Surrogate-model predictions

crystal & space group & case & theory & remark & thermodynamic +5/+4 level above the valence band [eV] \\
\hline
HfO2 & Pca21 & substitutional Mn on the Hf site and a single Si atom replacing O side by side & ML-estimated HSE06 & shallow levels aren't counted & 2.13 \\